# A fitted model's guesses for real and hypothetical materials (not simulated directly)

According to an ML model of a dielectric-dependent hybrid+SOC, LaScO3/PbHf0.5Ti0.5O3 on K0.5Na0.5Nb0.5Sb0.5O3(001) (remark: this method failed a lab check) has a hole barrier from the first layer into the second of -0.9 eV.
At the ML-r2SCAN level, the (1 1 0) face of Tl2BeSiTe4 in I-42m shows an ionization energy of 4.5 eV.
At the ML-r2SCAN level, GdYGeO5 in R-3 shows a mean linear thermal expansion at 300 K of 6 ppm/K.
According to ML-r2SCAN+rVV10 with HSE06 band edges, Al(111) on ZrO2(110) (polar orthorhombic hafnia structure) has an electron barrier of 1.3 eV.
At the ML-r2SCAN+U level, Pb2MnO4 in P4_122 shows a hole mass of 3.2 m_e.
At the ML-r2SCAN+rVV10 level, amorphous Ta2O5-Nb2O5-Y2O3 (25 mol% Nb2O5 and 13 mol% Y2O3, balance Ta2O5) (remark: a learned potential made the glass) shows a density of 6.5 g/cm³.
At the ML-r2SCAN+rVV10 level, amorphous As54Se29Ge10Ga7 (remark: a learned potential made the glass) shows a density of 4.7 g/cm³.
According to ML-r2SCAN, HfTa3Ru9Rh in Imma has a shear modulus of 124 GPa.
At the ML model of a learned potential level, amorphous Si0.98Al0.02O1.1N0.59 shows a density of 2.6 g/cm³.
At the ML-r2SCAN with HSE06 band edges level, O on F's site in Ba2ScO3F in P4/nmm (in the growth that favours it most) (remark: further charges may be stable) shows a formation energy with Fermi level in mid gap of -0.8 eV.
According to ML-r2SCAN, SrLa2HfO6 in R3 (remark: without LO-TO splitting) has a top optical phonon of 626 cm-1.
At the ML-r2SCAN level, ScPdGa in Pnma shows a phonon-limited resistivity at 300 K of 40 μΩ cm.